{"compound": "rhombohedral ScCr3(BO3)4", "space_group": "R3", "method": "ML-r2SCAN+U", "elastic constant (C44) [GPa]": 90.4}
{"compound": "tetragonal MoRu2Se2", "space_group": "P-4", "method": "ML-r2SCAN+rVV10", "reflectance (550 nm) [%]": 51.9}
{"compound": "monoclinic La2LuFe3CoGe6", "space_group": "P21", "method": "ML-r²SCAN", "highest plasma frequency [eV]": 1.95}
{"compound": "tetragonal La2PtAu3In4", "space_group": "P-4m2", "method": "ML-r²SCAN", "resistivity times mean free path along worst axis [×10⁻¹⁶ Ω m²]": 25.2}